formula & symmetry & method & effective hole mass parallel to the ab plane [m₀] \\
\hline
CaSn(SO$_4$)$_2$ & P$\bar{3}$ & ML-r2SCAN meta-GGA & 3.5 \\
RbTlH2F4 & I422 & ML-r2SCAN+rVV10 & 1.43 \\
Zn$_2$HfGeO$_6$ & P4$_2$/mcm & ML-r2SCAN meta-GGA & 1.75 \\
AgEuO$_2$ & P6$_3$/mmc & ML-r2SCAN meta-GGA & 3.02 \\
NaCuCl3 & P6122 & ML-r2SCAN+rVV10 & 10.6 \\
RbCa$_3$Mg$_2$Tl$_5$Cl$_{16}$ & R3 & ML-r2SCAN+rVV10 & 4.6 \\
Sr$_3$Se$_2$S & I4/mmm & ML-r2SCAN+rVV10 & 0.68 \\
SrCaAlTaO$_6$ & I$\bar{4}$ & ML-r2SCAN meta-GGA & 2.49 \\
RbZn$_2$(BO$_3$)Cl$_2$ & R32 & ML-r2SCAN meta-GGA & 2.55 \\
Ba2TlSbO6 & I-4 & ML-r2SCAN+rVV10 & 1.74 \\
Nd$_3$YZr$_4$O$_{14}$ & R$\bar{3}$m & ML-r2SCAN meta-GGA & 1.72 \\
Sr$_2$CaH$_6$ & P$\bar{3}$m1 & ML-r2SCAN meta-GGA & 0.55 \\
BaCo3Fe8O16 & P-4m2 & ML-r2SCAN+U & 1.86 \\
Ga$_2$CrVO$_6$ & R3 & ML-r2SCAN+U & 8.0 \\
Tl2BeGeTe4 & I-42m & ML-r2SCAN+rVV10 & 0.32 \\
KPb$_2$Cr$_2$F$_{11}$ & I4/mmm & ML-r2SCAN+U & 8.5 \\
Cs3(B12H12)F & R-3m & ML-r2SCAN meta-GGA & 4.8 \\
TiHSeBr & R3m & ML-r2SCAN+rVV10 & 0.79 \\
KEuBrCl$_2$ & P4/mbm & ML-r2SCAN+rVV10 & 24.1 \\
Cs2GdGaO4 & P-3m1 & ML-r2SCAN meta-GGA & 3.7 \\
PuNaBr4 & No. 123 & ML-r2SCAN+rVV10 & 9.9 \\
Ca3V2O8 & R-3m & ML-r2SCAN meta-GGA & 2.27 \\
Ca$_3$Fe$_3$GeZr$_2$O$_{14}$ & P321 & ML-r2SCAN+U & 11.8 \\
BaSr$_2$Ti$_2$O$_7$ & I4/mmm & ML-r2SCAN meta-GGA & 2.02 \\
Y$_{16}$Hf$_{15}$SiO$_{56}$ & R$\bar{3}$m & ML-r2SCAN meta-GGA & 2.50 \\
GaBiVO$_6$ & P4$_2$nm & ML-r2SCAN+U & 2.80 \\
Cs4BaPuMn2O8 & R-3m & ML-r2SCAN meta-GGA & 11.8 \\
Na2CaPbBr6 & R3 & ML-r2SCAN+rVV10 & 4.5 \\
Rb$_7$NaTh$_7$TaO$_{16}$ & R$\bar{3}$m & ML-r2SCAN meta-GGA & 1.70 \\
AgNaPtF$_6$ & P312 & ML-r2SCAN meta-GGA & 8.7 \\
CsAs$_4$F$_{13}$ & I$\bar{4}$ & ML-r2SCAN meta-GGA & 8.3 \\
SrMg$_2$Be$_3$SbH$_9$ & P$\bar{3}$ & ML-r2SCAN meta-GGA & 1.11 \\